Compound & Symmetry & Case & Theory & Remark & Result \\
\hline
MnTe & R-3m & one manganese and one tellurium atom with their lattice sites swapped, charge: 0 & ML-r²SCAN+rVV10 & - & energy required to interchange two atoms on nearby lattice sites 6.49 eV \\
B2O3–SiO2–K2O glass (40.9 mol% B2O3, 48.5 mol% SiO2, 10.6 mol% K2O) & - & - & ML-r²SCAN+rVV10 & a learned potential made the glass & Young's modulus 32.1 GPa \\
RbLaSe4 & P4/nbm & at 300 K & ML-r²SCAN+rVV10 & - & phonon thermal conductivity of the isotopically pure crystal 1.49 W m⁻¹ K⁻¹ \\
Mn2ZrO6 & P-31m & - & ML-r2SCAN meta-GGA & - & enthalpy of formation -2.56 eV per atom \\